# Surrogate-model predictions for known or invented materials (not calculations)

ML-r2SCAN and r2SCAN+rVV10 predicts that ScK$_3$Te$_3$ [P2$_1$3, no. 198] has a high-frequency dielectric constant of 4.34.